Compound & Functional & Remark & Schottky barrier height for electrons [eV] \\
\hline
ZrW2 on AlGaN2(000-1) & ML-r²SCAN with HSE06 band edges & this method failed a lab check & 0.97 \\
ZrRh$_{3}$/H-terminated diamond (100) contact & ML-r²SCAN with HSE06 band edges & this method failed a lab check & 4.33 \\
ScB$_{12}$/N-terminated diamond (100) contact & ML-r²SCAN with HSE06 band edges & this method failed a lab check & 3.18 \\
MnSi/Ga$_{2}$AsSb (001) contact & ML-r²SCAN with HSE06 band edges & this method failed a lab check & 0.10 \\
YTe/GaN (0001) contact & ML-r²SCAN with HSE06 band edges & this method failed a lab check & 0.39 \\
VIr$_{3}$/ZnSe (110) contact & ML-r²SCAN with HSE06 band edges & this method failed a lab check & 0.85 \\
TiPt$_{8}$/ZnSe (001) contact & ML-r²SCAN with HSE06 band edges & this method failed a lab check & 1.27 \\
Au3In on ZnO(10-10) & ML-r²SCAN with HSE06 band edges & this method failed a lab check & 0.03 \\